Estimates for ideal, clean interfaces

crystal; theory; remark; result
CoSi2(110) on top of GeSb2Te4(0001); surrogate r2SCAN+rVV10; this method failed a lab check: work of separation; work per unit area to separate the interface into two free surfaces 0.95 J/m2
Pd(111) on top of Al5C3N(0001); surrogate r2SCAN+rVV10; this method failed a lab check: work of separation; work per unit area to separate the interface into two free surfaces 2.43 J/m2
CaZnF4(112) on top of HfS2(0001); surrogate r2SCAN+rVV10; -; work per unit area to separate the interface into two free surfaces 0.29 J/m2
SmRh(110) on top of ScAlO3(110); surrogate r2SCAN+rVV10; this method failed a lab check: work of separation; work per unit area to separate the interface into two free surfaces 1.99 J/m2
Zn(0001)/MoB2(01−12) interface; surrogate r2SCAN+rVV10; this method has passed no lab check, and failed one on pairs that react; reversible work per unit area to separate the interface into two free surfaces 2.53 J/m2
RuIn3(101) on top of Sr2SnS4(100); surrogate r2SCAN+rVV10; -; work per unit area to separate the interface into two free surfaces 0.94 J/m2
TiSi(001) on top of Cu(110); surrogate r2SCAN+rVV10; -; work per unit area to separate the interface into two free surfaces 2.84 J/m2
Sb(0001)/tetragonal zirconia-structured HfO2(001) interface; surrogate r2SCAN+rVV10; this method failed a lab check: a work of adhesion's change between two substrates; reversible work per unit area to separate the interface into two free surfaces 0.33 J/m2
TmTl(110) on top of LuIr2(111); surrogate r2SCAN+rVV10; -; work per unit area to separate the interface into two free surfaces 3.45 J/m2
V3Si(100) on top of BaSnO3(100); surrogate r2SCAN+rVV10; this method failed a lab check: work of separation; work per unit area to separate the interface into two free surfaces 2.82 J/m2
Pm-3m TmAu(100) on Fd-3m YNi2(100); surrogate r2SCAN+rVV10; -; work per unit area to separate the interface into two free surfaces 3.21 J/m2
BiOCl(001) on top of CaGa2As2(10-14); surrogate r2SCAN+rVV10; -; work per unit area to separate the interface into two free surfaces 0.46 J/m2
B13C2(0001) on top of MnF2(101); surrogate r2SCAN+rVV10; this method failed a lab check: work of separation; work per unit area to separate the interface into two free surfaces 2.16 J/m2
B(10-11) on top of Sb2Te3(0001); surrogate r2SCAN+rVV10; -; work per unit area to separate the interface into two free surfaces 1.81 J/m2
CuAu(101) on TiO2-ended BaTiO3(001) (cubic perovskite structure); surrogate r2SCAN+rVV10; this method failed a lab check: a work of adhesion's change between two substrates; reversible work per unit area to separate the interface into two free surfaces 1.19 J/m2
As2O5(100) on top of BaMoO4(001); surrogate r2SCAN+rVV10; -; work per unit area to separate the interface into two free surfaces 0.67 J/m2